Neural-network predictions for possibly hypothetical materials.

Formula & Theory & Conduction band lineup (ZnTe measured from ZrO$_2$) [eV] \\
\hline
F-43m ZnTe(110)/P4$_2$/nmc ZrO$_2$(001) interface & ML-r²SCAN+rVV10 with HSE06 band edges & 0.03 \\